Machine-learning estimates, not calculations

rutile tin dioxide, Ta–Mo complex (Ta(Sn)–Mo(Sn)) / ML-estimated hybrid DFT (HSE06) / association energy for neutral defects (positive if bound): 0.21 eV
rhombohedral perovskite LAO, Mn–B complex (Mnᵢ–B(La)) / ML-predicted hybrid DFT (HSE06) / association energy for (B(La)-Mnᵢ)× from B(La)× + Mnᵢ× (positive if bound): 2.04 eV
α-aluminum oxide, Sc–F complex (Sc(Al)–F(O)) / ML-hybrid DFT (HSE06) / association energy for neutral defects (positive if bound): 1.05 eV
IGZO (No. 10), Mg–Be complex (Mg(Zn)–Be(In)), chemically ordered alloy / estimated hybrid DFT (HSE06) / association energy for Fermi level at the valence band maximum (positive if bound): 0.11 eV
monoclinic HfO2 (P21/c), Sn on Hf's site next to interstitial Hf / surrogate hybrid DFT (HSE06) / association energy for Fermi level in the middle of the gap (positive if bound): 0.32 eV
fluorite calcium fluoride, P–B complex (P(F)–B(Ca)) / surrogate hybrid DFT (HSE06) / association energy for (B(Ca)-P(F))••••••• from B(Ca)• + P(F)•••••• (positive if bound): 1.07 eV
sphalerite (zinc sulphide), Cr–Na complex (Crᵢ–Na(Zn)) / ML-hybrid DFT (HSE06) / association energy for neutral defects (positive if bound): 3 eV
hafnon (hafnium silicate), interstitial vanadium complexed with an Y-for-Hf substitution / ML-predicted hybrid DFT (HSE06) / association energy for neutral defects (positive if bound): 5.35 eV
monoclinic ZrO2 (P21/c), Ba on Zr's site next to F on O's site / ML-predicted hybrid DFT (HSE06) / association energy for (Ba(Zr)-F(O))• from Ba(Zr)× + F(O)• (positive if bound): 0.61 eV
wurtzite aluminum nitride (No. 186), Be–Ge complex (Beᵢ–Ge(Al)) / ML-predicted hybrid DFT (HSE06) / association energy for Fermi level at the conduction band minimum (positive if bound): 1.08 eV
β-gallium(III) oxide (No. 12), Zr–Y complex (Zr(Ga)–Y(Ga)) / surrogate hybrid DFT (HSE06) / association energy for Fermi level at the conduction band minimum (positive if bound): 0.07 eV
wurtzite gallium nitride, Cr–Al complex (Crᵢ–Al(Ga)) / ML-estimated hybrid DFT (HSE06) / association energy for Fermi level at the valence band maximum (positive if bound): -0.01 eV
hexagonal lanthana, F–Ca complex (F(O)–Ca(La)) / ML-estimated hybrid DFT (HSE06) / association energy for neutral defects (positive if bound): 4.69 eV
zinc-blende ZnSe (No. 216), C–C complex (Cᵢ–C(Zn)) / ML-estimated hybrid DFT (HSE06) / association energy for (C(Zn)-Cᵢ)× from C(Zn)× + Cᵢ× (positive if bound): 2.48 eV
alpha-quartz silica (No. 154), F–Li complex (Fᵢ–Li(Si)) / surrogate hybrid DFT (HSE06) / association energy for neutral defects (positive if bound): 2.45 eV
CuAu-I ordered In₀.₅Ga₀.₅As (No. 115), W–Sn complex (W(Ga)–Sn(In)), chemically ordered alloy / ML-estimated hybrid DFT (HSE06) / association energy for (Sn(In)-W(Ga))•• from Sn(In)• + W(Ga)• (positive if bound): -0.26 eV